P63/mmc AuSn(0001) on R-3m NaTlO2(10-14)
functional: ML-r2SCAN+rVV10 with HSE06 band edges
remark: this method failed a lab check
n-type SBH: -0.41 eV

triclinic CaNi$_{2}$(P$_{2}$O$_{7}$)$_{2}$ (space group P1)
functional: ML-HSE
estimated band gap: 0.96 eV

monoclinic Cs$_{2}$CaMnBr$_{6}$ (space group P2$_{1}$)
functional: ML-r2SCAN+U+rVV10
shear modulus: 9.9 GPa

In$_{0.5625}$Al$_{0.125}$Ga$_{0.3125}$As/ZnTe, (110) orientation, at the in-plane lattice constant of InSb
functional: ML-HSE06+SOC
remark: this method failed a lab check
valence band step from the second layer to the first layer: 0.27 eV

rhombohedral CaYO$_{2}$F(11$\bar{2}$0) surface (space group R3m)
functional: ML-r²SCAN
surface energy σ: 1.07 J/m²

55.7SnO$_{2}$–30.7ZnO–13.6In$_{2}$O$_{3}$ glass (mol%)
functional: ML-r2SCAN+rVV10
remark: a learned potential made the glass
volumetric mass density: 6.50 g/cm3

tetragonal GeSn$_{2}$O$_{6}$(100) surface (space group P4$_{2}$/mnm), from the bulk band edges
functional: ML-HSE
E$_{vac}$ − E$_{VBM}$: 9.35 eV

In$_{0.125}$Al$_{0.75}$Ga$_{0.125}$N/MgZnO (Mg content 37.5%), (0001) orientation, at the in-plane lattice constant of AlN
functional: ML-HSE06+SOC
remark: this method failed a lab check
valence band step from the second layer to the first layer: -0.14 eV